Machine-learning estimates, not calculations

formula, symmetry, system, theory, remark, result
zinc-blende GaAs, F-43m, Sb_Ga substitution beside Ca at a Ga site, estimated HSE06, -, reaction energy gain for Ca_Ga(-1) + Sb_Ga(+2) → Ca_Ga–Sb_Ga(+1) 0.54 eV
polar orthorhombic HfO2, -, Ti on the Hf sublattice next to Ta on the Hf sublattice, surrogate HSE06, -, binding energy for Ta_Hf(-4) + Ti_Hf(-2) → Ta_Hf–Ti_Hf(-6) -0.87 eV
β-Ga2O3, C2/m, Zn_Ga-O_i pair, ML-predicted HSE06, shallow levels aren't counted, +2/+1 transition level relative to the CBM (downward) 3.72 eV
wurtzite AlN, P63mc, one Ge atom in place of a host Al atom immediately neighbouring Cl at a site normally held by N, ML-estimated HSE06, -, "binding energy, neutral complex from neutral partners 2.43 eV"
HfZrO4, Pc, "Y substituting for Hf with Se substituting for O as its nearest neighbour, an ordered alloy", ML-estimated HSE06, -, binding energy when E_F lies at the conduction band's bottom 0.06 eV
rutile (TiO2), -, "complex of Ba replacing a Ti atom and an extra, interstitial F atom", ML-HSE06, -, binding energy (Fermi level at mid-gap) 0.38 eV
bixbyite In2O3, -, O_In-W_In complex, surrogate HSE06, -, association energy for O_In(-1) + W_In(+3) + e⁻ → O_In–W_In(+1) 2.25 eV
Al2O3, -, "C atom at an interstitial site in charge state +2, θ-phase", ML-HSE06, -, rate-limiting migration barrier 1.36 eV
ZnTe, F-43m, "Nb hopping via vacancies, zinc-blende, on Zn's site, paired with a vacancy of Zn, charge +1", estimated r2SCAN, -, kinetic barrier to long-range diffusion 1.57 eV
molybdenite (MoS2), P63/mmc, Sr on Mo's site next to interstitial Li, estimated HSE06, -, binding energy in the neutral charge state 1.73 eV
diamond, -, Si at a site normally held by C and Sn on the C sublattice side by side, estimated HSE06, shallow levels aren't counted, +1/0 transition level relative to the CBM (downward) 4.12 eV
3C-SiC, F-43m, Sc on Si's site next to interstitial H, estimated HSE06, -, charge-conserving binding energy for Sc_Si(-1) + H_i(+1) → Sc_Si–H_i(0) 1.75 eV
baddeleyite (ZrO2), -, arsenic in place of one oxygen atom next to strontium substituting for zirconium, ML-predicted HSE06, shallow levels aren't counted, ε(+3/+1) − E_V 2.28 eV
diamond-cubic Ge, Fd-3m, interstitial N beside Ti in place of one Ge atom, ML-predicted HSE06, -, binding energy for E_F pinned at mid-gap 0.68 eV
SrTiO3, I4/mcm, "interstitial Te [-2], tetragonal", ML-predicted HSE06, -, migration barrier 1.45 eV
zinc-blende ZnS, -, empty Zn lattice site as a nearest neighbour of one F atom in an interstitial position, ML-predicted HSE06, -, neutral-state association energy 1.32 eV
zircon-type hafnium(IV) silicate, I4₁/amd, "interstitial vanadium diffusion, net charge +5", ML-estimated DFT (r2SCAN), -, migration barrier 1.25 eV
zinc-blende ZnSe, -, Zr_Zn substitutional defect immediately neighbouring a single O atom replacing Se, surrogate HSE06, -, complex binding energy with E_F at mid-gap 0.24 eV
ZrSiO4, I41/amd, first-neighbour pair formed by the C_i defect and substitutional As on the Si site, surrogate HSE06, shallow levels aren't counted, transition level above valence band (-1/-3) 5.4 eV
2H-WSe2, P63/mmc, Ta_W substitution beside a Hf_W substitution, estimated HSE06, -, stabilization energy of the pair in Hf_W(0) + Ta_W(-1) + h⁺ → Hf_W–Ta_W(0) 0.13 eV
wurtzite ZnO, -, complex of an As atom occupying a Zn site and a F_i interstitial, ML-HSE06, -, binding energy for As_Zn(+3) + F_i(-1) → As_Zn–F_i(+2) 1.63 eV
rock-salt MgO, -, 1NN complex of a single Be atom replacing Mg with Cl at a site normally held by O, ML-HSE06, -, binding energy for all-neutral constituents 1.77 eV
alpha-quartz SiO2, -, "extra, interstitial carbon atom beside sulfur substituting for oxygen", estimated HSE06, -, fixed-charge binding energy (q = +2) 1.25 eV
hexagonal La2O3, -, C_O-O_i pair, estimated HSE06, -, binding energy for all-neutral constituents 3.71 eV
wurtzite GaN, -, nearest-neighbor pair of a F atom at an interstitial site and substitutional W on the Ga sublattice, surrogate HSE06, shallow levels aren't counted, depth of the +2/+1 level below the CBM 1.58 eV
diamond cubic Si, -, "nearest-neighbor pair of an extra, interstitial N atom and B in place of one Si atom", ML-estimated HSE06, -, E_B (neutral) 1.73 eV
BeO, -, "vacancy-assisted S on O sites (with V_O) [+2], wurtzite", estimated HSE06, -, rate-limiting migration barrier 2.72 eV
beta-Si3N4, -, Si_N-Sn_Si pair, ML-HSE06, -, binding energy (Fermi level at the valence band's top) 3.05 eV
rhombohedral LaAlO3, -, Cl on O's site next to Se on O's site, estimated HSE06, shallow levels aren't counted, (+5/+3) level measured from the valence band maximum 0.54 eV
InGaZnO4, P2/m, "single P atom replacing In in the first coordination shell of Al at a site normally held by In, an ordered alloy", ML-HSE06, -, charge-conserving binding energy for Al_In(0) + P_In(0) → Al_In–P_In(0) 0.19 eV
bixbyite Sc2O3, -, Li on Sc's site next to Mg on Sc's site, surrogate HSE06, shallow levels aren't counted, energy of the 0/-1 transition above the valence band top 1.05 eV
Cu2O, Pn-3m, Nb on Cu's site next to interstitial Cl, ML-estimated HSE06, -, binding energy in the neutral charge state 1.75 eV